{"compound": "InAl2P3", "space_group": "Cmc21", "system": "(110) surface", "method": "ML-r2SCAN meta-GGA", "ionisation energy [eV]": 5.89}
{"compound": "C₈H₈Cl₂CuN₄O₈(20-1) surface", "space_group": "C2/c, monoclinic", "method": "ML-r2SCAN meta-GGA", "ionisation energy [eV]": 6.39}
{"compound": "Sr3AlSb3", "space_group": "Cmce", "system": "(001) surface", "method": "ML-r2SCAN+rVV10", "ionisation energy [eV]": 3.75}
{"compound": "ThCaS₃(11-20) surface", "space_group": "R3c, rhombohedral", "method": "ML-r2SCAN meta-GGA", "ionisation energy [eV]": 5.94}
{"compound": "PbZr3O8", "space_group": "I-42m", "system": "(001) surface", "method": "ML-r2SCAN meta-GGA", "ionisation energy [eV]": 7.34}
{"compound": "AgAlO2", "space_group": "Pbca", "system": "(102) surface", "method": "ML-r2SCAN meta-GGA", "ionisation energy [eV]": 5.48}
{"compound": "HfAg₃TlS₄(111) surface", "space_group": "P-43m, cubic", "method": "ML-r2SCAN+rVV10", "ionisation energy [eV]": 5.39}
{"compound": "PdIn(HAsO₄)(AsO₄)·2H₂O(10-2) surface", "space_group": "P2₁, monoclinic", "method": "ML-r2SCAN+rVV10", "ionisation energy [eV]": 6.44}
{"compound": "PbZnF6", "space_group": "R-3", "system": "(01-12) surface", "method": "ML-r2SCAN meta-GGA", "ionisation energy [eV]": 9.95}
{"compound": "sodium beryllate(-122) surface", "space_group": "P1, triclinic", "method": "ML-r2SCAN meta-GGA", "ionisation energy [eV]": 3.59}
{"compound": "Ca₃TeSe₂(010) surface", "space_group": "Cc, monoclinic", "method": "ML-r2SCAN+rVV10", "ionisation energy [eV]": 5.31}
{"compound": "Sm6MgGe2S14", "space_group": "P3", "system": "(11-20) surface", "method": "ML-r2SCAN meta-GGA", "remark": "4f levels left out", "ionisation energy [eV]": 4.76}
{"compound": "AlMgAgS₃(100) surface", "space_group": "Cc, monoclinic", "method": "ML-r2SCAN+rVV10", "ionisation energy [eV]": 6.25}
{"compound": "InZr3N5", "space_group": "C2/m", "system": "(110) surface", "method": "ML-r2SCAN meta-GGA", "ionisation energy [eV]": 4.93}
{"compound": "WCoCa₂O₆(001) surface", "space_group": "C2/m, monoclinic", "method": "ML-r2SCAN+U+rVV10", "ionisation energy [eV]": 4.24}
{"compound": "lanthanum oxytelluride(0001) surface", "space_group": "P-3m1, trigonal", "method": "ML-r2SCAN meta-GGA", "ionisation energy [eV]": 3.85}
{"compound": "GaTaO5", "space_group": "P21/c", "system": "(010) surface", "method": "ML-r2SCAN meta-GGA", "ionisation energy [eV]": 7.21}
{"compound": "C3A(001) surface", "space_group": "P2₁/m, monoclinic", "method": "ML-r2SCAN meta-GGA", "ionisation energy [eV]": 5.22}
{"compound": "RhBeSr₃O₇(112) surface", "space_group": "P-1, triclinic", "method": "ML-r2SCAN meta-GGA", "ionisation energy [eV]": 5.58}
{"compound": "BiZn6IO12", "space_group": "Pa-3", "system": "(100) surface", "method": "ML-r2SCAN meta-GGA", "ionisation energy [eV]": 6.08}
{"compound": "CaFe2O4-type Gd₂BaO₄(001) surface", "method": "ML-r2SCAN meta-GGA", "ionisation energy [eV]": 4.65}
{"compound": "ThHf2N4", "space_group": "C2/m", "system": "(31-2) surface", "method": "ML-r2SCAN meta-GGA", "ionisation energy [eV]": 3.97}
{"compound": "AlBe₂PTe₂(100) surface", "space_group": "Cmc2₁, orthorhombic", "method": "ML-r2SCAN meta-GGA", "ionisation energy [eV]": 5.64}
{"compound": "WZn₆Ca₂Se₁₁(001) surface", "space_group": "C2, monoclinic", "method": "ML-r2SCAN+rVV10", "ionisation energy [eV]": 5.58}